Within ML-r2SCAN+rVV10, an orthorhombic Hf2MgO4(130) slab in Cmcm is found to have an E_vac − EF of 2.7 eV.

amorphous niobium sodium germanium oxide (Na/(Nb+Na+Ge) = 0.3, Ge/(Nb+Na+Ge) = 0.17) was studied in ML-DFT (r2SCAN) (remark: a learned potential made the glass), where its εs equals 15.

Within ML-DFT (r2SCAN), monoclinic Cu5P3SCl2O12 in P2_1/c is found to have a conduction-band effective mass of 6 m₀.

Within ML-hybrid DFT (HSE06), a missing Ca atom in monoclinic CaO2C2N2 in C2/c (remark: further charges may be stable) is found to have a (-/0) charge transition level above the VBM of 0.9 eV.

a-Te-Se-Ge-Sb (27 at.% Se, 22 at.% Ge and 4 at.% Sb, balance Te) was studied in ML-hybrid DFT (HSE06) (remark: a learned potential made the glass), where its predicted Eg (without band tails) equals 1.5 eV.

a TiSi2 (111) (Fddd)/Ca3SiO (001) (Pnma) junction was studied in ML-r2SCAN+rVV10 (remark: this method failed a lab check), where its work of separation W_sep equals 1.4 J/m2.

Within ML-DFT (r2SCAN), a neutral missing Nb atom in rhombohedral Ni3Nb2Si in R-3m (Nb-rich limit) is found to have a formation enthalpy of 2.4 eV.

Mo3Ge on top of 4H-SiC (0001) was studied in ML-r2SCAN with HSE06 band edges (remark: this method failed a lab check), where its Schottky barrier to the conduction band equals 1.1 eV.

AgMg (110) deposited on CaMoO4 (001) (scheelite structure) was studied in ML-r2SCAN+rVV10 with HSE06 band edges, where its Schottky barrier to the conduction band equals 0.4 eV.

Within ML-r2SCAN+rVV10 with HSE06 band edges, Rh(001) on Hf-ended SrHfO3(101) (orthorhombic perovskite structure) is found to have a Schottky barrier to the conduction band of 3.0 eV.

GdB6 on GaAs(001) was studied in ML-r2SCAN with HSE06 band edges (remark: this method failed a lab check; 4f levels left out), where its Schottky barrier to the conduction band equals 0.4 eV.

orthorhombic LiAsBr4 in Amm2 was studied in ML-r2SCAN+rVV10, where its conduction-band effective mass equals 0.6 m₀.